Values estimated by a neural network:

We ran ML-r2SCAN on the (112) face of NiScB₃ in Cmcm and found that its specific surface energy is 2.21 J/m^2.